These calculated values have been blurred a little, so none is exact

[approximate DFT-HSE06] m-ZrO₂, Nb(Zr)-Sc(Zr) complex: binding energy (positive if they attract) (between neutral defects) = 4.02 eV
[approximate DFT-HSE06] monoclinic Ga₂O₃, Al(Ga)-Oᵢ complex: binding energy (positive if they attract) (Al_Ga(0) + O_i(-2) → Al_Ga–O_i(-2)) = -0.05 eV
[approximate DFT-HSE06] 4H-SiC, defect pair of a P-on-Si substitution and a vanadium-on-Si substitution: binding energy (positive if they attract) (P_Si(+1) + vanadium_Si(+1) → P_Si–vanadium_Si(+2)) = -0.16 eV
[approximate DFT-HSE06] GaN, Mg(Ga)-O(N) complex: binding energy (positive if they attract) (Mg_Ga(-1) + O_N(+1) → Mg_Ga–O_N(0)) = 0.9 eV
[approximate DFT-HSE06] Si, Ga(Si)-Fᵢ complex: binding energy (positive if they attract) (Fermi level at mid-gap) = 0.73 eV
[approximate DFT-HSE06] monoclinic HfO₂, La(Hf)-Lu(Hf) complex (remark: the host may rearrange around La_Hf–Lu_Hf(+2); the host may rearrange around La_Hf(+1)): binding energy (positive if they attract) (La_Hf(+1) + Lu_Hf(+1) → La_Hf–Lu_Hf(+2)) = 1.27 eV
[approximate DFT-HSE06] HfZrO4 (space group Pc), C on O's site next to Sr on Hf's site, an ordered alloy: binding energy (positive if they attract) (C_O(0) + Sr_Hf(-2) → C_O–Sr_Hf(-2)) = 0.41 eV
[approximate DFT-HSE06] AlN, Si(Al)-Y(Al) complex: binding energy (positive if they attract) (Si_Al(+1) + Y_Al(0) → Si_Al–Y_Al(+1)) = 0.45 eV
[approximate DFT-HSE06] A-La₂O₃, Al(La)-v(La) complex (remark: the host may rearrange around Al_La–v_La(-1); Al_La–v_La can rearrange into a lower defect; the host may rearrange around v_La(-1)): binding energy (positive if they attract) (Al_La(0) + v_La(-1) → Al_La–v_La(-1)) = 0.4 eV
[approximate DFT-HSE06] HfSiO4 (space group I41/amd), Si on Hf's site next to Y on Hf's site: binding energy (positive if they attract) (between neutral defects) = 1.09 eV
[approximate DFT-HSE06] wurtzite BeO (space group P6₃mc, No. 186), Li(Be)-v(Be) complex (remark: Li_Be–v_Be(+2) can rearrange into a lower defect; the host may rearrange around Li_Be–v_Be(+2); Li_Be–v_Be can rearrange into a lower defect): binding energy (positive if they attract) (Fermi level at the valence band's top) = 0.15 eV
[approximate DFT-HSE06] alpha-Al₂O₃ (space group R-3c, No. 167), C(O)-Cuᵢ complex (remark: a level of C_O–Cu_i may be missing): binding energy (positive if they attract) (between neutral defects) = 5.95 eV
[approximate DFT-HSE06] alpha-quartz SiO2 (space group P3221), Hf on Si's site next to Zr on Si's site: binding energy (positive if they attract) (Hf_Si(0) + Zr_Si(0) → Hf_Si–Zr_Si(0)) = -0.14 eV
[approximate DFT-HSE06] GaAs, Mg(Ga)-Si(As) complex: binding energy (positive if they attract) (Mg_Ga(-1) + Si_As(-1) + 2 h⁺ → Mg_Ga–Si_As(0)) = 0.39 eV
[approximate DFT-HSE06] AlAs, C(As)-Te(As) complex: binding energy (positive if they attract) (C_As(-1) + Te_As(+1) → C_As–Te_As(0)) = 1.08 eV
[approximate DFT-HSE06] beta-Si3N4 (space group P63/m), Ti on Si's site next to a vacancy of Si (remark: Ti_Si–v_Si(-4) may not be converged; Ti_Si–v_Si can rearrange into a lower defect; v_Si(-4) may not be converged; v_Si can rearrange into a lower defect): binding energy (positive if they attract) (Ti_Si(0) + v_Si(-4) → Ti_Si–v_Si(-4)) = 1.51 eV